None of the values below was calculated or measured; each is a machine-learned estimate of what the named method would yield. Some random noise has been added.

Turning to the Fe_i defect trapped at a single O vacancy in rutile TiO2, the ML-estimated HSE06 binding energy (neutral pair relative to its separate neutral parts, positive if bound) amounts to 0.16 eV.
The ML-estimated HSE06 number for the defect-pair binding energy of one Al atom in an interstitial position paired with an extra Ru atom between lattice sites at nearest-neighbour distance in wurtzite ZnO (remark: all defects neutral) is about 1.0 eV.
In ML-estimated HSE06, the defect-pair binding energy (all species neutral, positive for attraction) associated with ZrSiO4 containing an empty Zr lattice site and the Ba_Si substitutional defect as nearest neighbours is 4.3 eV.
ML-estimated HSE06 predicts the binding energy (cost of moving the two defects far apart, all species neutral) for the Al_N substitutional defect and one Sc atom in an interstitial position in adjacent positions in the Si2N2O lattice to be about 3.79 eV.
[ML-estimated HSE06] The pair binding energy (energy of the isolated neutral defects minus that of the neutral pair) for a defect pair in bixbyite In2O3 with P on the O sublattice next to one Sb atom in place of a host In atom is 1.4 eV.
We consider a single O vacancy and the Ti_Hf substitutional defect on neighbouring sites in HfO2 (Pca21), for which the ML-estimated HSE06 neutral complex binding energy is about 0.2 eV.
Within ML-estimated HSE06, the binding energy (neutral pair relative to its separate neutral parts, positive if bound) for a defect pair in wurtzite GaN with an interstitial Mo atom next to Cl substituting for N comes to about 0.6 eV.
We report the ML-estimated HSE06 pair binding strength (energy by which the neutral pair lies below its separate neutral constituents) for a single Mn atom replacing La with a single As atom replacing O as its nearest neighbour in hexagonal La2O3 as about 1.2 eV.
The ML-estimated HSE06 value of the association energy (energy released on pairing, with all species neutral) for rutile GeO2 with an extra W atom between lattice sites sitting right next to Sc at an interstitial site is -0.2 eV.
